compound & symmetry & functional & bulk modulus [GPa] \\
\hline
orthorhombic NaDyMo2O8 & Pbcn, no. 60 & ML-r2SCAN & 54 \\
trigonal Na4Zn3Ga2Te4S4 & P312, no. 149 & ML-r2SCAN+rVV10 & 36.3 \\
Co2Mo10Ir2Pd3Ru3 & Pm & ML-r2SCAN & 273 \\
tetragonal BeTl2GeSb4 & I-4, no. 82 & ML-r2SCAN & 45.8 \\